a-Si–Zr–O–N (35.9 at.% Si, 2.7 at.% Zr, 30.1 at.% O and 31.3 at.% N)
functional: ML-r2SCAN+rVV10
remark: a learned potential made the glass
elastic modulus: 161 GPa